# Estimates from a network trained on simulations for possibly hypothetical materials (not calculations)

Cd(0001) on KBr(110) by ML-r2SCAN+rVV10 with HSE06 band edges -> Schottky barrier Φn 2.3 eV
TaB2 on AlGaN2(000-1) by ML-r2SCAN with HSE06 band edges (remark: this method failed a lab check) -> Schottky barrier Φn 1.8 eV
Zn3Au on amorphous HfSiO4 by ML-DFT (r2SCAN) (remark: a learned potential made the glass) -> W_sep (unrelaxed) 0.5 J/m2
Sr6Cu2In (001) (Immm, no. 71) by ML-RPBE -> Ead of N using RPBE -0.7 eV
AuCu3/F-terminated diamond(100) Schottky junction by ML-r2SCAN with HSE06 band edges (remark: this method failed a lab check) -> Schottky barrier Φn 1.5 eV
V2AlC(0001) on YSb(100) by ML-r2SCAN+rVV10 (remark: this method failed a lab check) -> work of separation W_sep 2.7 J/m2
2L-AlS by ML-r2SCAN+rVV10 (remark: this method failed a lab check) -> ideal work of separation 0.23 J/m2
MgMoO4 (C2/m), interstitial H by ML-hybrid DFT (HSE06) (remark: further charges may be stable) -> ε(0/−) − Ev 4.9 eV
YCoAl (Pnma), neutral Al vacancy, Al-rich by ML-DFT (r2SCAN) -> formation enthalpy 2.4 eV
Ir (iridium) (Fm-3m, no. 225), In in dilute solid solution by ML-DFT (r2SCAN) -> impurity solution energy relative to its pure element 0.5 eV
Ca4Ru2In5 (001) (P2/m, no. 10) by ML-DFT (r2SCAN) -> γ_surf 0.7 J/m2
Mg2ScCr3O8 (R-3m), at 300 K by ML-DFT (r2SCAN) -> lattice thermal conductivity without isotope scattering 38 W m-1 K-1
Sc3Ti5Zn5FeBi2 (P4/mmm, no. 123) by ML-DFT (r2SCAN) -> E_form -0.3 eV atom⁻¹
AgF3 (silver trifluoride) (C2/c, no. 15), Ag self-interstitial (Ag_i) by ML-DD-RSH-CAM (remark: further charges may be stable) -> ε(+/0) − Ev 2.9 eV
junction between InxAl1−xP (x = 0.8125) and ZnSe1−xTex (x = 0.1875), pseudomorphic on Zn0.75Cd0.25Se(001) by ML-HSE06+SOC (remark: this method failed a lab check) -> valence band lineup (In0.8125Al0.1875P measured from ZnSe0.8125Te0.1875) 0.1 eV
amorphous As16Ge8Se76 by ML-r2SCAN+D3 (remark: a learned potential made the glass) -> estimated bandgap without tail states 1.7 eV
amorphous hafnium lanthanum tungsten oxynitride (La/(Hf+La+W) = 0.3, W/(Hf+La+W) = 0.07, N/(N+O) = 0.34) by ML-r2SCAN+rVV10 (remark: a learned potential made the glass) -> formation energy -2.9 eV atom⁻¹
NbPd3/β-Ga2O3(001) Schottky junction by ML-r2SCAN with HSE06 band edges (remark: this method failed a lab check) -> Schottky barrier Φn 0.4 eV
Bi (bismuth) (R-3m, no. 166), Ru in dilute solid solution by ML-r2SCAN+rVV10 -> impurity solution energy relative to its pure element 2.4 eV
SrAg3SnSbTe5 (C2/m) by ML-r2SCAN+rVV10 -> average linear thermal expansion coefficient at room temperature 20 ppm/K
hexagonal beta-copper(I) thiocyanate, H interstitial (H_i), defect formation energy minimized over growth conditions by ML-r2SCAN with HSE06 band edges (remark: further charges may be stable) -> ΔHf (EF = E_VBM + Eg/2) 0.9 eV
LaCu6SiSbAs (Cm, no. 8) by ML-r2SCAN, quasi-harmonic to first order -> average linear CTE at room temperature (r2SCAN) 16 ppm/K
Li3NbO4(110) on InGaP2(100) [zincblende (110)] by ML-r2SCAN+rVV10 with HSE06 band edges -> valence band lineup (Li3NbO4 measured from InGaP2) -3.0 eV
KTbGeS4 (P2_1, no. 4) by ML-r2SCAN and r2SCAN+rVV10 -> static relative permittivity 9